compound, functional, electron barrier [eV]
lead (001) coating on Hf-terminated strontium hafnate (010), ML-r2SCAN+rVV10 with HSE06 band edges, 2.48
lead (111) coating on barium oxide (001), ML-r2SCAN+rVV10 with HSE06 band edges, 1.45